Predictions of a model fitted to DFT.

1. C$_4$H$_{10}$Cl$_2$GeAs$_2$ in #13: ML-HSE reflectivity below the band gap 0.090
2. barium strontium uranium oxide (Ba$_2$SrUO$_6$) in #148: ML-HSE reflectivity below the band gap 0.098
3. Ac4Zr3O12 in P1: ML-r²SCAN reflectivity below the band gap 0.123
4. magnesium tin nitride (MgSnN$_2$) in #122: ML-HSE reflectivity below the band gap 0.152
5. BaCoSe$_2$O$_6$Cl in #36: ML-HSE reflectivity below the band gap 0.089
6. thallium strontium telluride (Tl$_2$SrTe$_2$) in #166: ML-r2SCAN and r2SCAN+rVV10 reflectivity below the band gap 0.243
7. ZrBa$_4$Si$_3$O$_{12}$ in #107: ML-HSE reflectivity below the band gap 0.080
8. Ag$_2$MnZrTe$_2$Se$_2$ in #23: ML-HSE reflectivity below the band gap 0.211
9. DyOBr in R-3m: ML-HSE reflectivity below the band gap 0.100
10. monoclinic MoTiSc2O8 in C2, #5: ML-HSE reflectivity below the band gap 0.145
11. BaSrMgZnS4 in R-3m: ML-HSE reflectivity below the band gap 0.137
12. Ba2SnTe3 in P-3m1: ML-HSE reflectivity below the band gap 0.233
13. Ag3NbO4 in P1: ML-r²SCAN reflectivity below the band gap 0.166
14. MgSnAs2 in P1: ML-r²SCAN reflectivity below the band gap 0.267
15. strontium osmium oxide (Sr$_3$Os$_2$O$_8$) in #166: ML-HSE reflectivity below the band gap 0.142
16. barium manganese oxide (BaMn$_8$O$_{16}$) in #2: ML-PBEsol+U reflectivity below the band gap 0.236
17. calcium molybdenum oxide (Ca$_2$Mo$_3$O$_8$) in #36: ML-HSE reflectivity below the band gap 0.145
18. thorium nickel antimonide (Th$_3$Ni$_3$Sb$_4$) in #220: ML-HSE reflectivity below the band gap 0.429
19. Na2F3 in C2/c: ML-HSE reflectivity below the band gap 0.0324
20. Co$_3$Te$_4$P$_5$C$_4$N$_2$ in #15: ML-HSE reflectivity below the band gap 0.263
21. thallium sulfide (TlS$_3$) in #188: ML-HSE reflectivity below the band gap 0.194
22. YH$_8$RhC$_{11}$O$_7$ in #23: ML-HSE reflectivity below the band gap 0.070
23. GaAlLa$_2$Ra$_2$O$_8$ in #19: ML-r²SCAN reflectivity below the band gap 0.113
24. MnTeO$_3$ in #62: ML-HSE reflectivity below the band gap 0.129
25. Ca2GaSbO6 in P21/c: ML-HSE reflectivity below the band gap 0.101
26. tin copper zirconium selenide (SnCuZrSe$_3$) in #63: ML-r²SCAN reflectivity below the band gap 0.346
27. Ti$_3$H$_{18}$C$_{20}$O$_{28}$ in #1: ML-r²SCAN reflectivity below the band gap 0.069
28. indium cobalt zirconium selenide (InCoZrSe$_3$) in #2: ML-r²SCAN reflectivity below the band gap 0.318
29. SnO$_4$Se in #155: ML-r²SCAN reflectivity below the band gap 0.093
30. Mg$_2$CoB$_2$O$_6$ in #12: ML-PBEsol+U reflectivity below the band gap 0.084
31. CaPbSe$_2$O$_6$ in #15: ML-r2SCAN and r2SCAN+rVV10 reflectivity below the band gap 0.100
32. copper barium oxide (Cu$_2$BaO$_3$) in #59: ML-HSE reflectivity below the band gap 0.136